Output of a DFT surrogate for possibly hypothetical materials:

## monoclinic Cd₁₅Mg₆Cs₁₂Te₂₅Se₆ [P2₁], tellurium vacancy (VTe)
ML-HSE06 results
remark: further charges may be stable
transition level above valence band (0/-1): 1.49 eV

## lisiguangite (PtCuBiS₃), fluorine replacing sulfur (FS)
ML-HSE06 results
remark: further charges may be stable
transition level above valence band (0/-1): 1.07 eV

## tetragonal ordered BeTe₀.₅Se₀.₅ [I4̄2d], nitrogen replacing selenium (NSe)
ML-r2SCAN with HSE06 band edges results
remark: further charges may be stable
transition level above valence band (0/-1): 0.11 eV

## orthorhombic AlLaS₃ [Pna2₁], fluorine replacing sulfur (FS)
ML-r2SCAN with HSE06 band edges results
remark: further charges may be stable
transition level above valence band (0/-1): 3.24 eV

## ZnCO3 [R-3c], S on O's site
ML-HSE06 results
remark: further charges may be stable
transition level above valence band (0/-1): 5.20 eV

## tetragonal MgGeP₂ [I4̄2d], antimony replacing germanium (SbGe)
ML-HSE06 results
remark: further charges may be stable
transition level above valence band (0/-1): 1.92 eV

## LaTaO4 [C2/c], N on O's site
ML-HSE06 results
remark: further charges may be stable
transition level above valence band (0/-1): 1.92 eV

## monoclinic HfO₂ [P2₁/c], tantalum replacing hafnium (TaHf)
ML-PBE0 results
remark: further charges may be stable
transition level above valence band (0/-1): 5.49 eV